Estimates for ideal, clean interfaces

ZnSb₂O₆(100)/NaH(100) interface | surrogate r²SCAN+rVV10 | work of interfacial separation: 0.66 J/m2
RuAl(111)/PtS(100) interface | surrogate r²SCAN+rVV10 (remark: this method failed a lab check: work of separation) | work of interfacial separation: 3.01 J/m2
Pnma Ru2Si(010) on P-31m PbSb2O6(10-11) | surrogate r²SCAN+rVV10 (remark: this method failed a lab check: work of separation) | work of interfacial separation: 1.84 J/m2
TmTl(111)/InF₃(0001) interface | surrogate r²SCAN+rVV10 (remark: this method failed a lab check: work of separation) | work of interfacial separation: 3.23 J/m2